At the ML-r2SCAN with HSE06 band edges level, a Cl_{O} center in barium indate [C2/m] (remark: further charges may be stable) shows a (+1/0) level relative to the valence band maximum of 2.8 eV. At the ML-r²SCAN level, the amorphous HfO2–V3Mo interface (remark: a learned potential made the glass; this method failed a lab check) shows a WF_eff of 3.8 eV. According to ML-r2SCAN+rVV10 with HSE06 band edges, a Mg2Si(111)/Bi2Sn2O7(110) junction has a valence band offset Ev(Mg2Si) − Ev(Bi2Sn2O7) of 3.0 eV. At the ML-r2SCAN with HSE06 band edges level, a N_{O} center in YMnWO6 [Pna2_1] (remark: further charges may be stable) shows a (0/−1) level relative to the valence band maximum of 1.4 eV. According to ML-r²SCAN, In solute in Pd at 900 K has a free energy change per solute atom on segregation from the bulk to grain boundaries of -0.1 eV. According to ML-HSE06+D3, Ba6SiSe2S5 [C2/m] has a formation energy from the elements of -2.1 eV atom⁻¹. At the ML-HSE level, a N_{S} center in CuAlSeS [I2_12_12_1] (remark: further charges may be stable) shows a (0/−1) level relative to the valence band maximum of 0.5 eV. According to ML-r²SCAN, YCoRuP2 [I-4m2] has a shear modulus μ of 102 GPa. According to ML-r²SCAN, Ag2Cu4Al [R-3m] has an estimated band gap of 0.0 eV. According to ML-HSE06 with spin–orbit coupling, GaSb/Al0.3125Ga0.6875As0.8125P0.1875 on In0.25Ga0.75As(001) (remark: this method failed a lab check) has a conduction band offset Ec(Al0.3125Ga0.6875As0.8125P0.1875) − Ec(GaSb) of -0.1 eV. According to ML-r2SCAN+rVV10, without spin-orbit coupling, averaged at 300 K, over all directions, ordered GeSe1.5S0.5 [Cm] has a direction-averaged hole mass of 1.6 m₀. At the ML model of a dielectric-dependent hybrid with spin–orbit coupling level, the interface of NaSbO3 with LaGa0.5Sc0.5O3, pseudomorphic on SrTiO3(001) (remark: this method failed a lab check) shows a conduction band offset Ec(LaGa0.5Sc0.5O3) − Ec(NaSbO3) of 3.9 eV.